Estimated by a model fitted to DFT

| formula | symmetry | case | functional | remark | result |
|---|---|---|---|---|---|
| gallium mononitride | - | beryllium on the gallium site neighboring an interstitial nickel atom (Be_{Ga}–Ni_{i}) | ML-estimated HSE06 | shallow levels aren't counted | E(-1/0) - E_VBM 2.57 eV |
| β-Si3N4 | P63/m | Si on N's site next to interstitial Fe | surrogate HSE06 | shallow levels aren't counted | E(-3/-2) - E_VBM 5.57 eV |
| monoclinic zirconium oxide | - | sodium on the zirconium site neighboring the zirconium self-interstitial (Na_{Zr}–Zr_{i}) | ML-predicted HSE06 | shallow levels aren't counted | E(-3/-2) - E_VBM 5.16 eV |
| theta-aluminium oxide | - | sulfur on the oxygen site neighboring sulfur on the oxygen site (S_{O}–S_{O}) | ML-estimated HSE06 | shallow levels aren't counted | E(0/+2) - E_VBM 2 eV |
| aluminium nitride | - | interstitial potassium atom neighboring the nitrogen self-interstitial (K_{i}–N_{i}) | ML-estimated HSE06 | shallow levels aren't counted | E(0/+1) - E_VBM 1.99 eV |
| cubic scandium(III) oxide | Ia-3 | hafnium on the scandium site neighboring zirconium on the scandium site (Hf_{Sc}–Zr_{Sc}) | ML-HSE06 | shallow levels aren't counted | E(0/+2) - E_VBM 4.87 eV |
| HfO2 | Pca21 | vacancy of O next to interstitial Be | ML-HSE06 | shallow levels aren't counted | E(-1/0) - E_VBM 5.16 eV |
| magnesium monoxide | - | hafnium on the magnesium site neighboring an interstitial iron atom (Hf_{Mg}–Fe_{i}) | ML-estimated HSE06 | shallow levels aren't counted | E(0/+1) - E_VBM 5.65 eV |
| c-boron monoarsenide | - | interstitial cobalt atom neighboring an interstitial potassium atom (Co_{i}–K_{i}) | ML-estimated HSE06 | shallow levels aren't counted | E(+1/+2) - E_VBM 1.07 eV |
| sinoite (disilicon dinitride oxide) | - | beryllium on the silicon site neighboring cadmium on the silicon site (Be_{Si}–Cd_{Si}) | ML-predicted HSE06 | shallow levels aren't counted | E(-3/-2) - E_VBM 2.75 eV |
| elemental silicon | - | interstitial manganese atom neighboring the silicon self-interstitial (Mn_{i}–Si_{i}) | ML-HSE06 | shallow levels aren't counted | E(-1/0) - E_VBM 1.13 eV |
| A-type lanthanum(III) oxide | - | aluminum on the lanthanum site neighboring an interstitial cobalt atom (Al_{La}–Co_{i}) | ML-estimated HSE06 | shallow levels aren't counted | E(+2/+3) - E_VBM 1.62 eV |
| monoclinic gallia | - | magnesium on the gallium site neighboring an interstitial nitrogen atom (Mg_{Ga}–N_{i}) | ML-estimated HSE06 | shallow levels aren't counted | E(+1/+2) - E_VBM 0.44 eV |
| α-quartz silicon(IV) oxide | - | sodium on the silicon site neighboring an interstitial copper atom (Na_{Si}–Cu_{i}) | estimated HSE06 | shallow levels aren't counted | E(0/+1) - E_VBM 2.1 eV |
| zinc monoxide | - | arsenic on the oxygen site neighboring an interstitial hydrogen atom (As_{O}–H_{i}) | surrogate HSE06 | shallow levels aren't counted | E(+1/+2) - E_VBM 0.38 eV |
| 4H-carborundum | - | scandium on the silicon site neighboring an interstitial hydrogen atom (Sc_{Si}–H_{i}) | estimated HSE06 | shallow levels aren't counted | E(-2/0) - E_VBM 2.62 eV |